None of the values below was calculated or measured; each is a machine-learned estimate of what the named method would yield. Some random noise has been added.

Based on estimated hybrid DFT (HSE06), the binding energy (positive if they attract) (between neutral defects) for Ag on Ge's site next to Ni on Si's site in zinc-blende SiGe (F-43m, an ordered alloy) is estimated at 0.6 eV.
Using estimated hybrid DFT (HSE06), we find that the incremental interstitial binding energy for one hydrogen atom in an interstitial position attached to a vacant site bordered by four Mg in substitutional positions in diamond cubic Si (Fd-3m) (remark: all defects neutral) is 2.9 eV.
This section concerns Cu on Ge's site next to H on Ge's site in diamond-cubic Ge (Fd-3m), whose pair binding energy (neutral pair from neutral constituents, positive if bound) in estimated hybrid DFT (HSE06) is about 1.1 eV.
Note on Ag on Si's site next to interstitial Ru in zinc-blende SiGe (F-43m, an ordered alloy): binding energy (positive if they attract) (between neutral defects) with estimated hybrid DFT (HSE06) is 1.6 eV.
The short answer is that the estimated hybrid DFT (HSE06) binding energy (energy cost of separating the pair) for neutral pair from neutral constituents for the Nb_Si-Cu_Ge associate in zinc-blende SiGe (alloy with ordered site occupancy) is 2.1 eV.
Q: What is the estimated hybrid DFT (HSE06) pairing energy (neutral pair from neutral constituents, positive means attraction) for the Na–Na complex (Na_i–Na_i) in zinc blende SiGe (atomically ordered alloy)? A: about 0.64 eV.
For Zn_i–C_i in zincblende Si0.5Ge0.5 (F-43m, no. 216, atomically ordered alloy), we find the estimated hybrid DFT (HSE06) E_bind (neutral defects, energy released on pairing) to be 1.9 eV.
Estimated hybrid DFT (HSE06) binding energy of the complex (energy cost of separating the pair) for neutral pair from neutral constituents for a sodium-for-silicon substitution adjacent to a nickel-for-silicon substitution in zincblende SiGe (F-43m, long-range-ordered alloy): 0.5 eV.
For a beryllium–iron defect pair (BeGe–FeGe) in zinc-blende Si0.5Ge0.5 (ordered arrangement of the alloy atoms), estimated hybrid DFT (HSE06) gives the binding energy of the complex (neutral pair from neutral constituents, positive = bound) as about 0.4 eV.
For the complex formed when one zinc atom in an interstitial position joins a single Zn4V defect in diamond cubic Si (Fd-3m, cubic), estimated hybrid DFT (HSE06) gives the attachment energy (one extra neutral interstitial joining a neutral cluster, positive if bound) as 3.0 eV.
Going by estimated hybrid DFT (HSE06), the binding energy (positive if they attract) (between neutral defects) for the Au_Si-Au_Si complex in silicon-I should be 0.9 eV.
The estimated hybrid DFT (HSE06) value of the binding energy of the complex (positive means attraction) for neutral pair from neutral constituents for Cl on Si's site next to Ge on Si's site in diamond cubic Si (Fd-3m) is 0.1 eV.
We consider one titanium atom in an interstitial position added to a dopant-vacancy complex of composition Mg3V in diamond-cubic Ge (Fd-3m), for which the estimated hybrid DFT (HSE06) trap binding energy (last interstitial only, all species neutral, positive if trapped) is 2.3 eV.
The short answer is that the estimated hybrid DFT (HSE06) complex binding energy (neutral defects, > 0 is attractive) for substitutional palladium adjacent to palladium in an interstitial position in diamond cubic Si (Fd-3m) is 1.86 eV.
[estimated hybrid DFT (HSE06)] The binding energy (positive if they attract) (between neutral defects) for H on Si's site next to interstitial S in zinc-blende SiGe (F-43m, an ordered alloy) is 3.1 eV.
Density functional theory with estimated hybrid DFT (HSE06) puts the binding energy (positive = bound) for neutral defects for Fe on Ge's site next to interstitial Fe in zinc-blende SiGe (F-43m, an ordered alloy) at 2.11 eV.
The estimated hybrid DFT (HSE06) result for the E_bind (energy cost of separating the pair) for neutral defects of In on Si's site next to interstitial Ru in diamond cubic Si (Fd-3m) is 2.0 eV.
The value we adopt for the estimated hybrid DFT (HSE06) binding energy (positive if they attract) (between neutral defects) of Ga on Ge's site next to interstitial O in zinc-blende SiGe (F-43m, an ordered alloy) is 0.19 eV.
